Neither calculated nor measured, every value below is a machine-learned model's estimate of what the named method would find. Some random noise has been added.

When an Au interstitial defect next to a Zn substitutional in α-germanium is treated with ML-predicted HSE, the complex binding energy for neutral defects (> 0 is attractive) is about 0.90 eV.
Property: binding energy (positive if they attract) (between neutral defects); system: a Co interstitial paired with a substitutional Sr atom in diamond-cubic germanium (Fd-3m, #227); ML-predicted HSE value: 2.3 eV.
When the (Li_{Ti}–Ru_{i}) defect complex in anatase TiO2 is treated with ML-predicted HSE, the binding energy for neutral pair from neutral constituents (positive if bound) is 5.1 eV.
Property: segregation energy (best interface site versus semiconductor bulk, negative values favour pile-up); system: the Sb (arsenic type)/SiGe(100) interface with interstitial Mo (remark: an idealized interface); ML-predicted r²SCAN value: -1.3 eV.
When Cl on O's site next to Sn on Si's site in ZrSiO4 (I41/amd) is treated with ML-predicted HSE, the binding energy (positive if they attract) (between neutral defects) is 1.7 eV.
For a system consisting of a Hf-on-Ge substitution adjacent to the Pd interstitial (Hf_Ge–Pd_i) in zinc-blende SiGe (F-43m, chemically ordered alloy), the ML-predicted HSE pairing energy (isolated defects minus complex) for neutral defects is 2.45 eV.
ML-predicted HSE predicts the binding energy Eb (neutral pair from neutral constituents, positive = bound) for a W–O defect pair (Wᵢ–O_C) in 4H-silicon carbide (P6₃mc, hexagonal) to be about 2.42 eV.
As for a single Mo interstitial at the buried interface of Ti5Ge3-covered SiGe(110) (remark: an idealized interface), the segregation energy (best interface site versus semiconductor bulk, negative values favour pile-up) with ML-predicted r²SCAN comes out at -1.49 eV.
Our ML-predicted r²SCAN estimate of the minimum segregation energy (interface minus semiconductor interior, at the most favourable site) for one Al atom in an interstitial position at the Ru (hcp)/Ge(100) interface (remark: an idealized interface) is -2.45 eV.
Applied to the Au(001)/GeO2(100) (rutile type) interface after the addition of 7.9 atoms of Al per square nanometre (remark: not checked against measurements), ML-predicted r²SCAN gives the relaxed adhesion energy (work per area to split the interface, minimized over which surface keeps the impurity) as 1.82 J/m².
For the binding energy E_b (neutral pair from neutral constituents, positive if bound) of the vacancy-Bi pair (V_{Zn}–Bi_{Te}) in ZnTe, ML-predicted HSE yields about 0.61 eV.
Property: bulk-to-interface segregation energy; system: the Ge_Si substitutional defect at the plane of contact between BeAu and Si(111) (remark: an idealized interface); ML-predicted r²SCAN value: 0.3 eV.
